crystal & symmetry & system & functional & remark & result \\
\hline
Ge4As4CS7I4 & R-3m & - & ML-r2SCAN+rVV10 & - & modulus of rigidity (G) 14.4 GPa \\
ZnSe0.875Te0.125/Si0.65625Ge0.34375 interface, coherently strained to (001)-oriented GaAs & - & - & ML-HSE06 + SOC & this method failed a lab check & valence band offset ΔEv (positive if lower in the second layer) -0.77 eV \\
Cu3VS4 & P-43m & antisite vanadium on the copper sublattice & ML-r2SCAN+rVV10 with HSE06 band edges & further charges may be stable & ε(0/-1) − Ev 1.58 eV \\
trigonal MgI2(01-11) on hexagonal Pr(0001) & - & - & ML-r2SCAN+rVV10 & this method failed a lab check & ideal work of separation (W_sep) 1.05 J/m² \\
GdMo2O6 & P-3m1 & neutral oxygen monovacancy (V_O), O-rich & ML-DFT-r2SCAN & - & formation energy 4.85 eV \\
amorphous Mg53Si43Ti4 oxynitride with 10% N & - & - & an ML model of a learned potential & - & density ρ 2.76 g/cm^3 \\
amorphous Ta0.7Nb0.3O2.2/4H-SiC insulator-semiconductor interface & - & - & ML-r2SCAN with hybrid band edges & a learned potential made the glass; this method failed a lab check & conduction band offset (CBO, the insulator relative to the semiconductor) 0.06 eV \\
KLuF4 (potassium lutetium tetrafluoride) & Pnma & (1 0 1) surface plane, from the bulk band edges & ML-DFT-HSE06 & - & ionisation energy 9.09 eV \\